CaZnSnSe4 (space group I-4)
functional: ML-r2SCAN+rVV10 and r2SCAN
electron polaron stabilization energy: 24 meV

Mn₂W₃N₅ (space group P6̄m2, No. 187)
functional: ML-DFT-r2SCAN
transverse elastic wave velocity v_t: 3.5 km/s